Surrogate-model predictions for materials that may not exist (not calculations):

ML-r²SCAN run on a-SiO2/a-HfO2 interface with Nb–Tl oxide interlayer (cation ratio 75:25) (remark: a learned potential made the glass; this method failed a lab check; the HfO2 is largely crystalline) finished: Vth change = -0.426 V
ML-r²SCAN run on a-SiO2/a-HfO2 interface with Ac–Gd oxide interlayer (cation ratio 50:50, total cation dose 3.6×10¹⁴ cm⁻²) (remark: a learned potential made the glass; this method failed a lab check; the HfO2 is largely crystalline) finished: Vth change = -0.547 V
ML-r²SCAN run on a-SiO2/a-HfO2 interface with Li–Ho oxide interlayer (cation ratio 75:25) (remark: a learned potential made the glass; this method failed a lab check; the HfO2 is largely crystalline) finished: Vth change = -0.757 V
ML-r²SCAN run on a-SiO2/a-HfO2 interface with Ag–Zr oxide interlayer (cation ratio 75:25) (remark: a learned potential made the glass; this method failed a lab check; the HfO2 is largely crystalline) finished: Vth change = -0.843 V
ML-r²SCAN run on a-SiO2/PmO_x/a-HfO2 (remark: a learned potential made the glass; this method failed a lab check; the HfO2 is largely crystalline) finished: Vth change = -0.546 V
ML-r²SCAN run on a-SiO2/a-HfO2 interface with Ta–U oxide interlayer (cation ratio 75:25) (remark: a learned potential made the glass; this method failed a lab check; the HfO2 is largely crystalline) finished: Vth change = -0.274 V
ML-r²SCAN run on amorphous SiO2/HfO2 with an oxide layer of 75% Pb and 25% W (remark: a learned potential made the glass; this method failed a lab check; the HfO2 is largely crystalline) finished: Vth change = -0.729 V
ML-r²SCAN run on a-SiO2/a-HfO2 interface with Al–Ag oxide interlayer (cation ratio 75:25) (remark: a learned potential made the glass; this method failed a lab check; the HfO2 is largely crystalline) finished: Vth change = -0.351 V
ML-r²SCAN run on a-SiO2/a-HfO2 interface with Pm–Nb oxide interlayer (cation ratio 75:25) (remark: a learned potential made the glass; this method failed a lab check; the HfO2 is largely crystalline) finished: Vth change = -0.404 V
ML-r²SCAN run on a-SiO2/ZrO_x/a-HfO2 (remark: a learned potential made the glass; this method failed a lab check; the HfO2 is largely crystalline) finished: Vth change = -0.091 V
ML-r²SCAN run on SiO2/HfO2 (amorphous, dipole layer: Rb oxide, cation dose: 10.9×10¹⁴/cm²) (remark: a learned potential made the glass; this method failed a lab check; the HfO2 is largely crystalline) finished: Vth change = -2.192 V
ML-r²SCAN run on a-SiO2/a-HfO2 interface with Ca–P oxide interlayer (cation ratio 75:25) (remark: a learned potential made the glass; this method failed a lab check; the HfO2 is largely crystalline) finished: Vth change = -0.708 V
ML-r²SCAN run on a-SiO2/a-HfO2 interface with Pm–Mo oxide interlayer (cation ratio 75:25) (remark: a learned potential made the glass; this method failed a lab check; the HfO2 is largely crystalline) finished: Vth change = -0.423 V
ML-r²SCAN run on a-SiO2/a-HfO2 interface with C–Ti oxide interlayer (cation ratio 50:50) (remark: a learned potential made the glass; this method failed a lab check; the HfO2 is largely crystalline) finished: Vth change = -0.274 V
ML-r²SCAN run on a-SiO2/a-HfO2 interface with U–Po oxide interlayer (cation ratio 75:25) (remark: a learned potential made the glass; this method failed a lab check; the HfO2 is largely crystalline) finished: Vth change = -0.518 V
ML-r²SCAN run on a-SiO2/a-HfO2 interface with B–Sr oxide interlayer (cation ratio 50:50) (remark: a learned potential made the glass; this method failed a lab check; the HfO2 is largely crystalline) finished: Vth change = -0.783 V
ML-r²SCAN run on amorphous SiO2/HfO2 with an oxide layer of 75% Gd and 25% Sr (remark: a learned potential made the glass; this method failed a lab check; the HfO2 is largely crystalline) finished: Vth change = -0.671 V
ML-r²SCAN run on amorphous SiO2/HfO2 with an oxide layer of 50% P and 50% Sr (remark: a learned potential made the glass; this method failed a lab check; the HfO2 is largely crystalline) finished: Vth change = -0.692 V
ML-r²SCAN run on amorphous SiO2/HfO2 with an oxide layer of 75% P and 25% Sn (remark: a learned potential made the glass; this method failed a lab check; the HfO2 is largely crystalline) finished: Vth change = -0.425 V
ML-r²SCAN run on a-SiO2/a-HfO2 interface with Tl–Rb oxide interlayer (cation ratio 75:25) (remark: a learned potential made the glass; this method failed a lab check; the HfO2 is largely crystalline) finished: Vth change = -1.406 V
ML-r²SCAN run on a-SiO2/a-HfO2 interface with V–Ti oxide interlayer (cation ratio 75:25) (remark: a learned potential made the glass; this method failed a lab check; the HfO2 is largely crystalline) finished: Vth change = -0.220 V
ML-r²SCAN run on a-SiO2/a-HfO2 interface with Nb–Lu oxide interlayer (cation ratio 50:50, total cation dose 3.6×10¹⁴ cm⁻²) (remark: a learned potential made the glass; this method failed a lab check; the HfO2 is largely crystalline) finished: Vth change = -0.064 V
ML-r²SCAN run on a-SiO2/a-HfO2 interface with Nb–Ti oxide interlayer (cation ratio 50:50) (remark: a learned potential made the glass; this method failed a lab check; the HfO2 is largely crystalline) finished: Vth change = -0.164 V
ML-r²SCAN run on a-SiO2/a-HfO2 interface with W–Ta oxide interlayer (cation ratio 75:25) (remark: a learned potential made the glass; this method failed a lab check; the HfO2 is largely crystalline) finished: Vth change = -0.216 V
ML-r²SCAN run on a-SiO2/a-HfO2 interface with Ho–Ti oxide interlayer (cation ratio 75:25) (remark: a learned potential made the glass; this method failed a lab check; the HfO2 is largely crystalline) finished: Vth change = -0.246 V
ML-r²SCAN run on amorphous SiO2/HfO2 with an oxide layer of Cs (remark: a learned potential made the glass; this method failed a lab check; the HfO2 is largely crystalline) finished: Vth change = -2.185 V
ML-r²SCAN run on amorphous SiO2/HfO2 with an oxide layer of 75% Ac and 25% Rb (remark: a learned potential made the glass; this method failed a lab check; the HfO2 is largely crystalline) finished: Vth change = -0.961 V
ML-r²SCAN run on a-SiO2/a-HfO2 interface with Ca–Pm oxide interlayer (cation ratio 50:50) (remark: a learned potential made the glass; this method failed a lab check; the HfO2 is largely crystalline) finished: Vth change = -0.743 V
ML-r²SCAN run on a-SiO2/a-HfO2 interface with Ge–Mo oxide interlayer (cation ratio 50:50) (remark: a learned potential made the glass; this method failed a lab check; the HfO2 is largely crystalline) finished: Vth change = -0.189 V
ML-r²SCAN run on a-SiO2/a-HfO2 interface with Dy–W oxide interlayer (cation ratio 75:25) (remark: a learned potential made the glass; this method failed a lab check; the HfO2 is largely crystalline) finished: Vth change = -0.265 V
ML-r²SCAN run on a-SiO2/a-HfO2 interface with V–Eu oxide interlayer (cation ratio 75:25) (remark: a learned potential made the glass; this method failed a lab check; the HfO2 is largely crystalline) finished: Vth change = -0.255 V
ML-r²SCAN run on amorphous SiO2/HfO2 with an oxide layer of 75% Y and 25% Ga (remark: a learned potential made the glass; this method failed a lab check; the HfO2 is largely crystalline) finished: Vth change = -0.295 V